Machine-learning estimates, not calculations

Crystal & Space group & Case & Theory & Remark & (3+/2+) level's depth below the conduction band minimum [eV] \\
\hline
wurtzite aluminum nitride & P6$_3$mc & Sc substitutional on Al next to an interstitial vanadium atom & ML-estimated HSE & shallow levels aren't counted & 4.18 \\